orthorhombic Sr2CaSe3 [Immm] by ML-r²SCAN+rVV10 and r²SCAN → frequency of the most intense IR-active phonon 156 1/cm
orthorhombic BaSi6N8 [Imm2] by ML-r2SCAN → frequency of the most intense IR-active phonon 899 1/cm
Sm2TiSnSe2O5 [Fmm2] by ML-r2SCAN → frequency of the most intense IR-active phonon 376 1/cm
LiBaHf2F11 [I4/m] by ML-r2SCAN → frequency of the most intense IR-active phonon 396 1/cm